{"formula": "TiB/GaN(0001) interface", "xc": "ML-r2SCAN with HSE06 band edges", "remark": "this method failed a lab check", "electron injection barrier [eV]": 0.69}
{"formula": "PdTe/AlGaN2(0001) interface", "xc": "ML-r2SCAN with HSE06 band edges", "remark": "this method failed a lab check", "electron injection barrier [eV]": 1.33}
{"formula": "ScNi on Ge(110)", "xc": "ML-r2SCAN with HSE06 band edges", "remark": "this method failed a lab check", "electron injection barrier [eV]": 0.43}
{"formula": "Ni2Ga3/4H-SiC(0001) interface", "xc": "ML-r2SCAN with HSE06 band edges", "remark": "this method failed a lab check", "electron injection barrier [eV]": 1.30}
{"formula": "Nb3Au2/ZnSe(001) interface", "xc": "ML-r2SCAN with HSE06 band edges", "remark": "this method failed a lab check", "electron injection barrier [eV]": 1.14}
{"formula": "Ti3Pd5/H-terminated diamond(110) interface", "xc": "ML-r2SCAN with HSE06 band edges", "remark": "this method failed a lab check", "electron injection barrier [eV]": 4.81}
{"formula": "TaSi2 on CdSe(10-10)", "xc": "ML-r2SCAN with HSE06 band edges", "remark": "this method failed a lab check", "electron injection barrier [eV]": -0.11}
{"formula": "Ni4B3/AlAs(110) interface", "xc": "ML-r2SCAN with HSE06 band edges", "remark": "this method failed a lab check", "electron injection barrier [eV]": 0.77}
{"formula": "Ir on AlGaN2(0001)", "xc": "ML-r2SCAN with HSE06 band edges", "remark": "this method failed a lab check", "electron injection barrier [eV]": 2.75}
{"formula": "ScPt/SiGe(110) interface", "xc": "ML-r2SCAN with HSE06 band edges", "remark": "this method failed a lab check", "electron injection barrier [eV]": 0.57}
{"formula": "IrO2/AlN(10-10) interface", "xc": "ML-r2SCAN with HSE06 band edges", "remark": "this method failed a lab check", "electron injection barrier [eV]": 3.71}
{"formula": "WRh3/ZnO(000-1) interface", "xc": "ML-r2SCAN with HSE06 band edges", "remark": "this method failed a lab check", "electron injection barrier [eV]": 0.19}